Note: every value here is a machine-learned estimate of the named method's result; none was calculated or measured. Some random noise has been added.

In the ML-estimated HSE06 description of zinc-blende ZnTe containing Y occupying one Zn site and an empty Zn lattice site as nearest neighbours, the neutral-pair binding energy is about 2.0 eV.
ML-estimated HSE06 puts the neutral binding energy (referenced to the two isolated neutral defects, positive if pairing is favoured) for the nearest-neighbour configuration of vanadium on the Mo sublattice and the Co adatom in monolayer MoS2 at 1.8 eV.
Result for the 1NN complex of the O_N substitutional defect with the Fe interstitial in wurtzite GaN, ML-estimated HSE06 level, pair dissociation energy (energy needed to split the neutral pair into isolated neutral defects): 0.9 eV.
With ML-estimated HSE06, the pair binding energy (neutral charge states, negative if unbound) for the nearest-neighbour pair of Nb at an interstitial site and the Ti_Zr substitutional defect in ZrSiO4 (I41/amd) is 2.1 eV.
Within the ML-estimated HSE06 approximation, the neutral-state binding energy for an extra N atom between lattice sites as a nearest neighbour of interstitial S in monoclinic ZrO2 takes the value 2.92 eV.
Within the ML-estimated HSE06 approximation, the binding energy (neutral pair relative to its separate neutral parts, positive if bound) for a single Sc interstitial taken up by the N monovacancy in BN (F-43m) takes the value 6.9 eV.
Going by ML-estimated HSE06, the neutral-state binding energy for the first-neighbour pair formed by the Co_i defect and Se substituting for O in θ-Al2O3 should be about 0.9 eV.
With the ML-estimated HSE06 functional, the neutral-state binding energy for an interstitial N atom paired with the O_i defect at nearest-neighbour distance in C (Fd-3m) works out to about 4.5 eV.
If you need the pair stabilization energy (energy saved by combining two neutral defects into a neutral complex) for a pair of adjacent defects in zinc-blende GaAs comprising a single As vacancy and the Cl-on-As substitution, ML-estimated HSE06 gives 1.82 eV.
Density functional theory with ML-estimated HSE06 puts the pair binding energy for monolayer MoS2 with an added Hf atom on top of the layer sitting right next to one Sc atom adsorbed on the sheet (remark: all defects neutral) at about 0.86 eV.
Q: What is the ML-estimated HSE06 binding energy (drop in energy from two distant neutral defects to one neutral pair) for β-Si3N4 containing a single Al interstitial and Au occupying one Si site as nearest neighbours? A: 9.1 eV.
System: substitutional As on the S site in the first coordination shell of substitutional Cr on the Mo site in bulk 2H-MoS2; functional: ML-estimated HSE06; pair binding strength (energy by which the neutral pair lies below its separate neutral constituents): 0.4 eV.
With the ML-estimated HSE06 functional, the neutral-pair binding energy for an interstitial Ti atom paired with Fe at an interstitial site at nearest-neighbour distance in BAs (F-43m) works out to about 1.5 eV.
If you need the binding energy for Zr on the Ca sublattice paired with Cl at an interstitial site at nearest-neighbour distance in CaF2 (Fm-3m) (remark: all defects neutral), ML-estimated HSE06 gives about 7.8 eV.
This section concerns a complex of an interstitial Co atom and a single Sn atom replacing Cu at nearest-neighbour separation in cuprite Cu2O (remark: all defects neutral), whose defect-pair binding energy in ML-estimated HSE06 is 1.6 eV.
